Estimates, from a fitted model

intermetallic Ta$_{0.54}$Fe$_{0.222}$Y$_{0.148}$Al$_{0.09}$ has an ML-estimated tensile modulus of 148 GPa.
Dy6 P2 Pt1 -> ML-estimated Young's modulus: 115 GPa
Update: C7 N3 Ti7 W3 ML-estimated tensile modulus is 460 GPa.